Calculated results with some random noise added

[approximate HSE06] rhombohedral LaAlO3 [R-3c], Si on the Al sublattice and a single N atom replacing O on neighbouring sites (remark: N_O–Si_Al(+5) may not be converged): energy released by the reaction N_O(+4) + Si_Al(+1) → N_O–Si_Al(+5) = -0.45 eV